Within ML-r2SCAN, Li3Zr2AgS6 in Pnnm is found to have an elastic constant (C11) of 96 GPa.
Within ML-r2SCAN, Rb4NaLi3O4 in P-42m, #111 is found to have an elastic constant (C11) of 76 GPa.
Within ML-r2SCAN, Zr2NbAl4In in P4/mmm, #123 is found to have an elastic constant (C11) of 203 GPa.
Ti9Zn2H4C3O8 in P-1, #2 was studied in ML-r²SCAN+rVV10, where its elastic constant (C11) equals 296 GPa.
Pd2AuGa in I4/mmm, #139 was studied in ML-r2SCAN, where its elastic constant (C11) equals 205 GPa.
Y2AlS in Cmcm, #63 was studied in ML-r2SCAN, where its elastic constant (C11) equals 137 GPa.
Sc2Ni6GeRu6 in P3, #143 was studied in ML-r2SCAN, where its elastic constant (C11) equals 347 GPa.
Within ML-r2SCAN, Zr6Pa2SiAs3S6 in P-4m2 is found to have an elastic constant (C11) of 211 GPa.